Crystal  Space group  System  Theory  Remark  Result
Pd2AsIn  R-3m  (0001) slab  an ML model of the study of adsorption in HSE06 (starting from r²SCAN's structures)  -  ΔE_H* (HSE06) -0.10 eV
In2AsP(110)/Lu3Si5 interface  -  -  ML-DFT (r2SCAN)  -  interfacial energy γ 0.01 J/m²
Na3Tb3ZrS8  C2/m  -  ML-DFT (r2SCAN)  -  hole effective mass 1.05 m0
Ag2Mg3S4  P2/c  -  ML-r²SCAN+rVV10  -  hole effective mass 0.88 m0
cubic LaRu2(111) deposited on cubic CrN(100)  -  -  ML-r²SCAN+rVV10  this method failed a lab check  work of separation per unit area 2.22 J/m²
a-(MgO)0.726(Al2O3)0.274  -  -  ML-DFT (r2SCAN)  a learned potential made the glass  energy of formation -2.94 eV atom⁻¹
amorphous Ga16Sb7Te41Se36  -  -  ML-r²SCAN+D3  a learned potential made the glass  estimated electronic band gap ignoring tail states 1.06 eV
a-Co17Ni16B10P57 (at.%)  -  -  ML-DFT (r2SCAN)  a learned potential made the glass  formation energy E_f -0.18 eV atom⁻¹
CsFePO5  P-1  -  ML-hybrid DFT (HSE06)  -  electronic dielectric constant 3.09
AlV on amorphous ZrO2  -  -  ML-DFT (r2SCAN)  a learned potential made the glass  work per unit area to separate the interface without relaxation 2.20 J/m²
Cu3AuS2  R-3c  -  ML-r²SCAN+rVV10  -  effective mass of electrons 0.39 m0
junction between AlAs0.125Sb0.875 and AlAs0.4375P0.5625, coherently strained to (110)-oriented In0.625Ga0.375P  -  -  ML-HSE06 + spin-orbit coupling  this method failed a lab check  CBO (AlAs0.4375P0.5625 − AlAs0.125Sb0.875) 0.12 eV
a-(SiO2)0.788(Nb2O5)0.212  -  -  ML-r²SCAN+rVV10  a learned potential made the glass  formation energy E_f -2.90 eV atom⁻¹
Sr6Gd12Al12O41  P-6  -  ML-DFT (r2SCAN)  -  effective mass of electrons 3.7 m0
a-PbO–Ga2O3–TiO2 (88.3 mol% PbO, 6.4 mol% Ga2O3, 5.3 mol% TiO2)  -  -  ML-r²SCAN+rVV10  a learned potential made the glass  tensile modulus 33.0 GPa
Mg2BeSe3  Cmc2_1  (100) slab  ML-DFT (r2SCAN)  -  γ_surf 0.44 J/m²
Cr(110) contact to monolayer SnO  -  -  ML-r²SCAN+rVV10 with HSE06 band edges  this method failed a lab check  n-SBH 1.68 eV
orthorhombic Ni3B(001) deposited on bcc Ta(110)  -  -  ML-r²SCAN+rVV10  this method failed a lab check  work of separation per unit area 5.50 J/m²
FeGa2Si2  C2/m  -  ML-hybrid DFT (HSE06)  -  estimated band gap 0.00 eV
Zn3(FeO3)2  P-1  -  ML-DFT (r2SCAN)  -  static relative permittivity 12.7
As19H15ZrO2  P-1  -  ML-hybrid DFT (HSE06)  -  estimated band gap 2.10 eV
a-Ge11Te42Se27S20 (at.%)  -  -  ML-r²SCAN+rVV10  a learned potential made the glass  tensile modulus 16.4 GPa
rock-salt ErAs(100) deposited on trigonal SrMg2Bi2(0001), lattice match 3  -  -  ML-r²SCAN+rVV10 with HSE06 band edges  this method failed a lab check; 4f levels left out  n-SBH 0.99 eV
rhombohedral Ti2O3(01-12) deposited on monoclinic SrNb2O6(101)  -  -  ML-r²SCAN+rVV10  this method failed a lab check  work of separation per unit area 1.66 J/m²
a-Ge20Si9Sb23Te28Se20 (at.%)  -  -  an ML model of a learned potential  -  mass per unit volume 5.01 g cm⁻³
body-centered cubic Ti  -  dilute-limit Ru incorporation  ML-DFT (r2SCAN)  -  solution enthalpy referenced to the pure solute element -1.13 eV
Eu(NO3)(OH)2  P2_1  -  ML-r²SCAN+rVV10  -  effective mass of electrons 30 m0
orthorhombic Fe3C(110) deposited on orthorhombic Ba3P4(110)  -  -  ML-r²SCAN+rVV10 with HSE06 band edges  this method failed a lab check  n-SBH 0.41 eV
Fm-3m Rh(110) on F-43m AlAs(111)B, fit 2  -  -  ML-r²SCAN+rVV10  this method failed a lab check  work of separation per unit area 3.54 J/m²
ZrOs2  Fd-3m  -  ML-revTPSS  -  estimated band gap 0.00 eV
Sr5Ga5Sn  P-6m2  -  ML-DFT (r2SCAN)  -  heat of formation -0.56 eV atom⁻¹
ZnMn3S7·3H2O  R-3  -  ML-r²SCAN+U+rVV10 and HSE06  -  electronic dielectric constant 4.39